Estimated by a model fitted to DFT

Formula	Functional	Remark	Result
P63/mcm Hf5Si3(10-10) on I4/mmm TiH2(112)	surrogate r2SCAN+rVV10	-	ideal work of separation (W_sep) 3.73 J m⁻²
film of hexagonal La (0001) on L12 VIr3 (110)	surrogate r2SCAN+rVV10	-	ideal work of separation (W_sep) 4.44 J m⁻²
Fm-3m ErAs(100) on Pm-3m BaSnO3(110)	surrogate r2SCAN+rVV10	this method failed a lab check: work of separation	ideal work of separation (W_sep) 1.41 J m⁻²
film of orthorhombic HfTe5 (010) on cubic Si (111)	surrogate r2SCAN+rVV10	this method failed a lab check: work of separation	ideal work of separation (W_sep) 0.89 J m⁻²
film of hexagonal Tc (0001) on cubic BeS (110)	surrogate r2SCAN+rVV10	this method failed a lab check: work of separation	ideal work of separation (W_sep) 1.59 J m⁻²
film of bcc Mo (111) on rhombohedral NaHoS2 (0001)	surrogate r2SCAN+rVV10	this method failed a lab check: work of separation	ideal work of separation (W_sep) 1.37 J m⁻²
Zn (0001)/CaTiO3 (001) interface	surrogate r2SCAN+rVV10	this method failed a lab check: a work of adhesion's change between two substrates	separation work 0.63 J m⁻²
film of bcc Cr (110) on cubic CoSi (100)	surrogate r2SCAN+rVV10	-	ideal work of separation (W_sep) 4.12 J m⁻²
P63/mmc NbSe2(0001) on F-43m YNiBi(110)	surrogate r2SCAN+rVV10	this method failed a lab check: work of separation	ideal work of separation (W_sep) 1.2 J m⁻²
film of trigonal Ho2O2Se (0001) on rhombohedral RbHoSe2 (0001)	surrogate r2SCAN+rVV10	-	ideal work of separation (W_sep) 0.18 J m⁻²
film of hexagonal Cd (0001) on fcc Cu (110)	surrogate r2SCAN+rVV10	-	ideal work of separation (W_sep) 2.26 J m⁻²
film of trigonal Ti3O (0001) on bcc W (111)	surrogate r2SCAN+rVV10	-	ideal work of separation (W_sep) 5.16 J m⁻²
P4/nmm LaSF(001) on Cmc21 SrBi2Ta2O9(100)	surrogate r2SCAN+rVV10	-	ideal work of separation (W_sep) 1.11 J m⁻²
film of rhombohedral Bi3Se4 (0001) on cubic NiAl (110)	surrogate r2SCAN+rVV10	-	ideal work of separation (W_sep) 1.16 J m⁻²
Fm-3m PtIn2(111) on P63/mmc Os(0001)	surrogate r2SCAN+rVV10	-	ideal work of separation (W_sep) 3.09 J m⁻²
film of L12 HfIr3 (111) on orthorhombic Pd3B (010)	surrogate r2SCAN+rVV10	-	ideal work of separation (W_sep) 3.48 J m⁻²